Surrogate-model predictions

Pnnm PtO2(100) on P63/m AcCl3(10-10) by estimated r2SCAN+rVV10 => work of separation (WoS) 1.17 J m⁻²
rhombohedral NaLuS₂(101̄4) with a zinc-blende BeTe(100) overlayer by estimated r2SCAN+rVV10 => work of separation (WoS) 0.92 J m⁻²
Fm-3m AcH2(111) on P63/mmc Dy(10-11) by estimated r2SCAN+rVV10 => work of separation (WoS) 1.47 J m⁻²
orthorhombic Ir₂Si(001) with a cubic ScS(100) overlayer by estimated r2SCAN+rVV10 => work of separation (WoS) 2.34 J m⁻²
tetragonal ThOTe(001) with a tetragonal TaMoN(001) overlayer by estimated r2SCAN+rVV10 (remark: this method failed a lab check: work of separation) => work of separation (WoS) 0.71 J m⁻²
fcc Ag(110) with a hexagonal NbSi₂(101̄1) overlayer by estimated r2SCAN+rVV10 => work of separation (WoS) 2.1 J m⁻²
P-3m1 SrMg2Sb2(0001) on P-4m2 AlGaAs2(100) [zincblende (110)] by estimated r2SCAN+rVV10 => work of separation (WoS) 0.84 J m⁻²
Co(0001) in contact with ζ-Fe2N-type Mo₂C(110) by estimated r2SCAN+rVV10 (remark: this method has passed no lab check, and failed one on pairs that react) => interfacial cleavage energy 3.9 J m⁻²
tetragonal Sr₄P₂O(101) with a bcc V(111) overlayer by estimated r2SCAN+rVV10 (remark: this method failed a lab check: work of separation) => work of separation (WoS) 1.83 J m⁻²
SiO₂(100) [I4̄2d] with a rhombohedral IrF₃(101̄4) overlayer by estimated r2SCAN+rVV10 => work of separation (WoS) 3.41 J m⁻²
CoAl(110) on LaInO3(100) (orthorhombic perovskite structure) by estimated r2SCAN+rVV10 (remark: this method failed a lab check: a work of adhesion's change between two substrates) => interfacial cleavage energy 2.08 J m⁻²
orthorhombic Ag₂BaSnS₄(010) with an InSe(0001) [P6̄m2] overlayer by estimated r2SCAN+rVV10 => work of separation (WoS) 0.22 J m⁻²
hexagonal MoS₂(0001) with a tetragonal Sn(110) overlayer by estimated r2SCAN+rVV10 (remark: this method failed a lab check: work of separation) => work of separation (WoS) 0.4 J m⁻²
hexagonal PbI₂(0001) [4H polytype] with a δ-NbN(100) overlayer by estimated r2SCAN+rVV10 (remark: this method failed a lab check: work of separation) => work of separation (WoS) 0.44 J m⁻²
Os(0001) in contact with rhombohedral perovskite-type LaAlO₃(101̄4) by estimated r2SCAN+rVV10 (remark: this method failed a lab check: a work of adhesion's change between two substrates) => interfacial cleavage energy 1.54 J m⁻²
Fd-3m MgCu2(110) on Pmc21 ScAlN2(110) [wurtzite (10-10)] by estimated r2SCAN+rVV10 (remark: this method failed a lab check: work of separation) => work of separation (WoS) 2.05 J m⁻²
Hf(0001) on C-ended WC(0001) (tungsten carbide structure) by estimated r2SCAN+rVV10 (remark: this method has passed no lab check, and failed one on pairs that react) => interfacial cleavage energy 8.07 J m⁻²
monoclinic La₂Si₂O₇(011) with a rhombohedral LaCuO₃(101̄4) overlayer by estimated r2SCAN+rVV10 (remark: this method failed a lab check: work of separation) => work of separation (WoS) 0.93 J m⁻²
tetragonal NiF₂(100) with an orthorhombic ScGe₂(010) overlayer by estimated r2SCAN+rVV10 (remark: this method failed a lab check: work of separation) => work of separation (WoS) 1.02 J m⁻²
monoclinic TaTe₂(201̄) with a hexagonal Cr₂AlC(0001) overlayer by estimated r2SCAN+rVV10 => work of separation (WoS) 1.91 J m⁻²
cubic SiGe(110) with a tetragonal SnO₂(110) overlayer by estimated r2SCAN+rVV10 => work of separation (WoS) 2.21 J m⁻²
orthorhombic SrCO₃(100) with a tetragonal TiAlN₂(001) [rock salt (100)] overlayer by estimated r2SCAN+rVV10 (remark: this method failed a lab check: work of separation) => work of separation (WoS) 1.14 J m⁻²
rock-salt InTe(100) with a B2 VTc(111) overlayer by estimated r2SCAN+rVV10 => work of separation (WoS) 2.54 J m⁻²
orthorhombic BaTiO₃(100) with a tetragonal PrOBr(001) overlayer by estimated r2SCAN+rVV10 => work of separation (WoS) 0.47 J m⁻²
orthorhombic Na₂PtO₂(010) with a hexagonal YB₂(101̄1) overlayer by estimated r2SCAN+rVV10 (remark: this method failed a lab check: work of separation) => work of separation (WoS) 1.45 J m⁻²
β-Mg₂V₂O₇(001) with a L10 NbIr(101) overlayer by estimated r2SCAN+rVV10 (remark: this method failed a lab check: work of separation) => work of separation (WoS) 1.66 J m⁻²
orthorhombic CsCuO(100) with a layered antiperovskite Na₄OI₂(001) overlayer by estimated r2SCAN+rVV10 => work of separation (WoS) 0.27 J m⁻²
P-3m1 Ag2F(01-11) on F-43m CdS(110) by estimated r2SCAN+rVV10 (remark: this method failed a lab check: work of separation) => work of separation (WoS) 0.86 J m⁻²
orthorhombic KO(010) with a cubic YNiBi(100) overlayer by estimated r2SCAN+rVV10 => work of separation (WoS) 1.88 J m⁻²
tetragonal PdHg(101) with a fcc Pd(110) overlayer by estimated r2SCAN+rVV10 => work of separation (WoS) 2.68 J m⁻²
cubic CsPbBr₃(110) with a hexagonal Zr(0001) overlayer by estimated r2SCAN+rVV10 (remark: this method failed a lab check: work of separation) => work of separation (WoS) 1.44 J m⁻²
cubic SrZrO₃(100) with a cubic SnF₃(100) overlayer by estimated r2SCAN+rVV10 => work of separation (WoS) 1.65 J m⁻²